Surrogate-model predictions

- P63/mcm Zr5Ge3(10-10) on P6/mmm YSi2(10-10): surrogate r²SCAN+rVV10 work of separation per unit area 3.21 J m⁻²
- film of tetragonal HfSiS(001) on tetragonal CuBS<sub>2</sub>(110): surrogate r²SCAN+rVV10 (remark: this method failed a lab check: work of separation) work of separation per unit area 0.34 J m⁻²
- Sb(0001) coating on MgB<sub>2</sub>(10−11): surrogate r²SCAN+rVV10 (remark: this method has passed no lab check, and failed one on pairs that react) interface separation energy 0.9 J m⁻²
- film of trigonal Ta<sub>2</sub>N(10-10) on rhombohedral LaCuO<sub>3</sub>(11-20): surrogate r²SCAN+rVV10 work of separation per unit area 4.98 J m⁻²
- P63/mmc Ta2AlC(0001) on Fddd RuAl2(001): surrogate r²SCAN+rVV10 (remark: this method failed a lab check: work of separation) work of separation per unit area 4.67 J m⁻²
- film of cubic MgAl<sub>2</sub>O<sub>4</sub>(100) on cubic KMgF<sub>3</sub>(100): surrogate r²SCAN+rVV10 work of separation per unit area 1.25 J m⁻²
- film of cubic Co(111) on tetragonal Ca<sub>4</sub>As<sub>2</sub>O(101): surrogate r²SCAN+rVV10 (remark: this method failed a lab check: work of separation) work of separation per unit area 1.68 J m⁻²
- film of trigonal Rb<sub>2</sub>PtC<sub>2</sub>(10-10) on monoclinic ScTaO<sub>4</sub>(110): surrogate r²SCAN+rVV10 work of separation per unit area 0.36 J m⁻²